Estimated by a model fitted to DFT

cubic La (111) with a ScGe (111) overlayer / estimated r2SCAN+rVV10 / interface separation energy 1.98 J/m2
Mg<sub>2</sub>Sn (111) with an Al (111) overlayer / estimated r2SCAN+rVV10 (remark: this method failed a lab check: work of separation) / interface separation energy 0.93 J/m2
Pm-3n Nb3Au(100) on Fm-3m CdO(100) / estimated r2SCAN+rVV10 (remark: this method failed a lab check: work of separation) / interface separation energy 2.68 J/m2
RbAgO (101) with an Au (111) overlayer / estimated r2SCAN+rVV10 (remark: this method failed a lab check: work of separation) / interface separation energy 0.57 J/m2
V (110) with a NdCd (111) overlayer / estimated r2SCAN+rVV10 / interface separation energy 2.93 J/m2
Cu<sub>2</sub>CdSiTe<sub>4</sub> (001) with a PdAs<sub>2</sub> (110) overlayer / estimated r2SCAN+rVV10 (remark: this method failed a lab check: work of separation) / interface separation energy 0.68 J/m2
Zr (10-10) with a NbIr<sub>3</sub> (100) overlayer / estimated r2SCAN+rVV10 / interface separation energy 5.94 J/m2
P63/mcm Sc5Si3(0001) on P4/mmm FeNi(001) / estimated r2SCAN+rVV10 / interface separation energy 3.64 J/m2
Sr<sub>2</sub>Ru<sub>3</sub>O<sub>10</sub> (10-1) with a β-Co (100) overlayer / estimated r2SCAN+rVV10 / interface separation energy 3.15 J/m2
WTe<sub>2</sub> (001) with a V (110) overlayer / estimated r2SCAN+rVV10 / interface separation energy 1.83 J/m2
NaMgF<sub>3</sub> (001) with a Cu<sub>3</sub>TaS<sub>4</sub> (110) overlayer / estimated r2SCAN+rVV10 / interface separation energy 0.64 J/m2
ZrSi<sub>2</sub> (001) with a Bi<sub>3</sub>Se<sub>4</sub> (0001) overlayer / estimated r2SCAN+rVV10 / interface separation energy 1.02 J/m2
TiRu (100) with a Cr<sub>5</sub>B<sub>3</sub> (112) overlayer / estimated r2SCAN+rVV10 / interface separation energy 4.73 J/m2
SrMg<sub>2</sub>Sb<sub>2</sub> (0001) with a NbAs (001) overlayer / estimated r2SCAN+rVV10 (remark: this method failed a lab check: work of separation) / interface separation energy 2.04 J/m2
Ba (110)–β-gallia-type Ga<sub>2</sub>O<sub>3</sub> (100) interface / estimated r2SCAN+rVV10 (remark: this method failed a lab check: a work of adhesion's change between two substrates) / work of interfacial separation per unit area 1.21 J/m2
Al<sub>3</sub>Sc (111)–ThO<sub>2</sub> (110) interface / estimated r2SCAN+rVV10 (remark: this method failed a lab check: a work of adhesion's change between two substrates) / work of interfacial separation per unit area 0.97 J/m2